{"formula": "trigonal Au6 Fe5 Mn4 Sc2 Sn1", "sg": "No. 164", "xc": "ML-r2SCAN meta-GGA", "plasma frequency ω_p [eV]": 3.7}
{"formula": "monoclinic As1 K2 O3 P1 S3", "sg": "No. 14", "xc": "ML-HSE06 hybrid DFT", "ε_inf": 3.1}
{"formula": "silicon magnesium oxynitride glass (Mg/(Si+Mg) = 0.47, N/(N+O) = 0.42)", "xc": "ML-r²SCAN+rVV10", "remark": "a learned potential made the glass", "density ρ [g/cm³]": 2.9}
{"formula": "monoclinic Mg1 O20 Sr2 W3 Zr4", "sg": "No. 4", "case": "V_O migration, ion charge: -2, path: the easiest", "xc": "ML-r²SCAN on a learned potential's paths", "activation energy for migration [eV]": 1.0}
{"formula": "tetragonal As2 Cu1 Pd1 Ti1", "sg": "No. 119", "xc": "ML-r2SCAN meta-GGA", "plasma frequency ω_p [eV]": 3.5}
{"formula": "monoclinic Cu1 Fe1 Zr1", "sg": "No. 6", "xc": "ML-r2SCAN meta-GGA", "plasma frequency ω_p [eV]": 2.5}
{"formula": "trigonal H8 In1 Mg2 Nd1", "sg": "No. 164", "xc": "ML-r2SCAN meta-GGA", "m_e* [m_e]": 0.5}
{"formula": "tetragonal Fe5 Pd1 Sb2", "sg": "No. 115", "xc": "ML-r2SCAN meta-GGA", "formation energy from the elements [eV/atom]": 0.0}
{"formula": "Cu3Au(111)/NaCl(001) (rock salt type) interface", "xc": "ML-r²SCAN+rVV10", "remark": "this method failed a lab check", "ideal work of separation (W_sep) [J m⁻²]": 0.4}
{"formula": "tetragonal Ag1 Ba1 In1 Rh2", "sg": "No. 107", "xc": "ML-r2SCAN meta-GGA", "modulus of rigidity (G) [GPa]": 26}
{"formula": "monoclinic C2 O6 Ti1", "sg": "No. 14", "xc": "ML-r²SCAN+U", "m_e* [m_e]": 1.2}
{"formula": "amorphous Si0.9Al0.1O1.19P0.51/4H-SiC interface", "xc": "ML-r²SCAN with hybrid band edges", "remark": "a learned potential made the glass; this method failed a lab check", "electron barrier height [eV]": 2.3}